Estimated by a model fitted to DFT

{"formula": "molybdenum dioxide (100) (P2₁/c)/ThRh₃(111) (Pm3̄m) interface", "xc": "ML-r2SCAN+rVV10", "work of separation [J/m²]": 2.16}
{"formula": "rhenium(101̄0) (P6₃/mmc)/Ta₂Se(001) (P4/nmm) interface", "xc": "ML-r2SCAN+rVV10", "work of separation [J/m²]": 1.5}
{"formula": "PtTe(0001) (R3̄m)/hafnium silicate (101) (I4₁/amd) interface", "xc": "ML-r2SCAN+rVV10", "remark": "this method failed a lab check: work of separation", "work of separation [J/m²]": 0.61}
{"formula": "Zr₂InN(0001) (P6₃/mmc)/TiRe(110) (Pm3̄m) interface", "xc": "ML-r2SCAN+rVV10", "work of separation [J/m²]": 4.67}
{"formula": "lead(001)/Al-ended 211 MAX-type Nb₂AlC(0001)", "xc": "ML-r2SCAN+rVV10", "remark": "this method has passed no lab check, and failed one on pairs that react", "work of separation [J/m²]": 1.52}
{"formula": "Pnma SrNbO3(100) on F-43m ZnSe(110)", "xc": "ML-r2SCAN+rVV10", "remark": "this method failed a lab check: work of separation", "work of separation [J/m²]": 1.03}
{"formula": "magnesium(101̄1) (P6₃/mmc)/silver gallium telluride (110) (I4̄2d) interface", "xc": "ML-r2SCAN+rVV10", "remark": "this method failed a lab check: work of separation", "work of separation [J/m²]": 0.96}
{"formula": "Ti₄O₅(001) (I4/m)/ZrRu(100) (Pm3̄m) interface", "xc": "ML-r2SCAN+rVV10", "work of separation [J/m²]": 3.51}